crystal; space group; case; functional; remark; result
Au; Fm-3m; dilute Si solute; ML-DFT-r2SCAN; -; heat of solution from its element 0.98 eV
Ni6Al3Si; P2_1/m, #11; (100)-oriented surface; ML-DFT-r2SCAN; -; surface energy 2.06 J/m²
Ti2Pt; P-3m1; neutral Ti vacancy, Ti-rich; ML-DFT-PBEsol; -; defect formation energy 2.35 eV
ScHfIrPtSr2; Pmm2; -; ML-r2SCAN+rVV10; -; predicted band gap 0.00 eV
BaSe3(001) [P-42_1m]/Sr3W2O9(11-23) [R-3c]; -; -; ML-r2SCAN+rVV10; this method failed a lab check; work of separation 0.49 J/m²
Sn3O3N2; Cmcm, #63; (100)-oriented surface, from the bulk band edges; ML-DFT-HSE06; -; ionization potential 6.69 eV
Sr2Np2O7; P2_1/m, #11; -; ML-r2SCAN+D4; -; energy of formation -3.38 eV per atom
CsHf2Zr3N6; P-3m1, #164; -; ML-DFT-r2SCAN; -; resistivity at 300 K 35.3 μΩ cm
TiS2(0001) [P-3m1]/CuGaS2(101) [I-42d] interface; -; -; ML-r2SCAN+rVV10 with HSE06 band edges; -; valence offset (film less substrate) 0.32 eV
PbZr4N3; P6_3/mmc, #194; (10-12)-oriented surface; ML-DFT-r2SCAN; -; surface energy 1.59 J/m²
a-Hf0.62B0.38; -; -; ML-DFT-r2SCAN; a learned potential made the glass; formation energy -0.33 eV/atom
Mg2SiO4; I4/mmm; interstitial Mg; ML-r2SCAN with HSE06 band edges; further charges may be stable; transition level above valence band (+1/0) 6.15 eV
LaAl; Pm-3m, #221; pair of La_Al and Al_La antisite defects, charge: 0; ML-DFT-r2SCAN; -; energy to exchange two nearby atoms 2.39 eV
PrAsTe; P4/nmm, #129; pair of As_Te and Te_As antisite defects, charge: 0; ML-r2SCAN+rVV10; -; energy to exchange two nearby atoms 1.29 eV
PdTe/3C-SiC(001) interface; -; -; ML-r2SCAN with HSE06 band edges; this method failed a lab check; electron barrier 0.50 eV
P-6m2 TaN(10-10) on I4/mcm NaN3(101); -; -; ML-r2SCAN+rVV10; this method failed a lab check; work of separation 0.62 J/m²